Machine-learning estimates, not calculations

P-3m1 Zr5Te6(11-20) on P-3m1 La2O2S(0001) was studied in ML-r2SCAN+rVV10 (remark: this method failed a lab check: work of separation), where its work of separation equals 1.32 J m-2.
Fm-3m Pd(111) on Fm-3m Pb(100) was studied in ML-r2SCAN+rVV10, where its work of separation equals 2.85 J m-2.
Within ML-r2SCAN+rVV10, C15 LuIr₂(110)/monoclinic indium tantalate (110) (remark: this method failed a lab check: work of separation) is found to have a work of separation of 2.71 J m-2.
Within ML-r2SCAN+rVV10, a calcium(111) coating on Si-terminated FeSi-type cobalt monosilicide (111) (remark: this method has passed no lab check, and failed one on pairs that react) is found to have a work of separation of 2.61 J m-2.
rutile ruthenium dioxide (100)/cubic calcium oxide (100) was studied in ML-r2SCAN+rVV10 (remark: this method failed a lab check: work of separation), where its work of separation equals 0.65 J m-2.
Within ML-r2SCAN+rVV10, orthorhombic germanium selenide (100)/cubic ceria(111) is found to have a work of separation of 0.64 J m-2.
P-6m2 MoP(0001) on Im-3m K(100) was studied in ML-r2SCAN+rVV10, where its work of separation equals 1.65 J m-2.
rhombohedral indium borate (10-11)/orthorhombic CsCuO(100) was studied in ML-r2SCAN+rVV10, where its work of separation equals 1.31 J m-2.
Within ML-r2SCAN+rVV10, I4/mcm Ta2B(001) on I4/mmm In(101) is found to have a work of separation of 2.62 J m-2.
a rhenium(0001) coating on C40-type tantalum disilicide (10−11) was studied in ML-r2SCAN+rVV10 (remark: this method has passed no lab check, and failed one on pairs that react), where its work of separation equals 4.16 J m-2.
Within ML-r2SCAN+rVV10, zircon-type gadolinium vanadate (100)/wurtz-stannite Cu₂HgSiSe₄(110) is found to have a work of separation of 0.34 J m-2.
Within ML-r2SCAN+rVV10, hexagonal zirconium(10-10)/rhombohedral KErTe₂(10-11) (remark: this method failed a lab check: work of separation) is found to have a work of separation of 1.21 J m-2.
trigonal thulium oxysulfide (0001)/rhombohedral RbTbSe₂(0001) was studied in ML-r2SCAN+rVV10, where its work of separation equals 0.23 J m-2.
body-centered tetragonal indium(101)/rock-salt thorium monoselenide (100) was studied in ML-r2SCAN+rVV10, where its work of separation equals 1.33 J m-2.
Within ML-r2SCAN+rVV10, I4/mmm MoSi2(110) on Fm-3m La(100) is found to have a work of separation of 2.86 J m-2.
Fm-3m Pd(111) on I4/mcm Mo5Si3(110) was studied in ML-r2SCAN+rVV10, where its work of separation equals 4.72 J m-2.
Within ML-r2SCAN+rVV10, cubic lanthanum monotelluride (100)/L12 ScRh₃(111) is found to have a work of separation of 2.52 J m-2.
Within ML-r2SCAN+rVV10, orthorhombic Ag₃Sn(001)/hexagonal strontium(0001) is found to have a work of separation of 1.64 J m-2.
tetragonal pentaniobium trisilicide (110)/orthorhombic germanium selenide (100) was studied in ML-r2SCAN+rVV10 (remark: this method failed a lab check: work of separation), where its work of separation equals 2.57 J m-2.
a magnesium(0001) coating on Fe2P-type palladium silicide (11−21) was studied in ML-r2SCAN+rVV10 (remark: this method has passed no lab check, and failed one on pairs that react), where its work of separation equals 2.28 J m-2.
Within ML-r2SCAN+rVV10, bcc vanadium(111)/rhombohedral MgPSe₃(0001) (remark: this method failed a lab check: work of separation) is found to have a work of separation of 3.63 J m-2.
Within ML-r2SCAN+rVV10, monoclinic aluminum niobate (001)/orthorhombic copper antimony disulfide (001) is found to have a work of separation of 0.37 J m-2.
Im-3m W(111) on P63/mmc AuSn(10-10) was studied in ML-r2SCAN+rVV10, where its work of separation equals 3.11 J m-2.
a Pt₃Sn(111) coating on boron nitride (0001) (layered boron nitride type) was studied in ML-r2SCAN+rVV10 (remark: this method failed its lab check), where its work of separation equals 0.44 J m-2.
B2 TiRe(110)/skutterudite iridium triarsenide (110) was studied in ML-r2SCAN+rVV10 (remark: this method failed a lab check: work of separation), where its work of separation equals 3.5 J m-2.
Within ML-r2SCAN+rVV10, P63/mmc CuS(0001) on Im-3m V(110) is found to have a work of separation of 4.92 J m-2.
Within ML-r2SCAN+rVV10, δ-Ni₂Si(101)/bcc niobium(110) is found to have a work of separation of 4.55 J m-2.
a magnesium(0001) coating on ζ-Fe2N-type dimolybdenum carbide (101) was studied in ML-r2SCAN+rVV10 (remark: this method has passed no lab check, and failed one on pairs that react), where its work of separation equals 2.63 J m-2.
cubic ruthenium aluminide (110)/monoclinic Nb₂Se₃(10-1) was studied in ML-r2SCAN+rVV10, where its work of separation equals 1.69 J m-2.
Within ML-r2SCAN+rVV10, hexagonal titanium(10-11)/rock-salt lithium fluoride (100) (remark: this method failed a lab check: work of separation) is found to have a work of separation of 0.74 J m-2.
hexagonal vanadium aluminum carbide (0001)/cubic SrTl(111) was studied in ML-r2SCAN+rVV10, where its work of separation equals 2.66 J m-2.
Within ML-r2SCAN+rVV10, L12 NbRh₃(110)/tetragonal copper aluminum diselenide (110) (remark: this method failed a lab check: work of separation) is found to have a work of separation of 3.02 J m-2.